Estimates, from a fitted model

Each compound, then its ML-estimated static dielectric constant
ZnBr, 7.5
Bi₀.₃Yb₀.₇TaO₄, 30.2
Te₃GaScO₆, 17.1
NF₃ (P6₃, no. 173), 2.85
MgSiF₆, 4.49
VTl₃O₄, 18.8
Ca₃Ta₂Sr₆Ge₆O₂₆, 15.1
LiNa₃C₂O₆, 7.3
TiGe2O4, 78
CsSSiN, 8.2
KTa₀.₄₁Nb₀.₅₉O₃, 557
CaBrI, 6.6
Ba₂Cu₀.₉₅Ca₀.₀₅Ge₂O₇, 9.3
Yb0.01Dy0.99TaTiO6, 29.5
EuAgS2O8, 9.0
LuLiO₂, 12.8